Surrogate-model predictions

surrogate HSE06 predicts that the F–Si complex (F_As–Si_As) in zincblende GaAs (F-43m) has an E_b (energy cost of separating the pair) for (F_As-Si_As)^+1 formed from F_As^+2 + Si_As^-1 of 0.65 eV.
estimated HSE06 gives the Sc–O complex (Sc_Mo–O_i) in 2H-MoS2 (P6_3/mmc) an E_b (energy cost of separating the pair) for E_F at the VBM of 0.46 eV.